Estimates, from a fitted model

# ML-estimated elastic constant C12 [GPa]; ML-estimated linear thermal expansion coefficient [10⁻⁶/K]
As₀.₄Sb₀.₆Yb | 18.8 13
F₂₀Ho₃Li₃Zr₂ | 37.6 15
Cs2KBiBr6 | 9.5 33
CCeCl₂Ru₂ | 59 12
Ag₀.₉₅Cu₀.₀₅ | 90 19
Cd₂Sn | 36.7 22
Cl₁₂Cs₆Cu₃HI | 9.5 30
Cs₂I₆Se | 10.0 45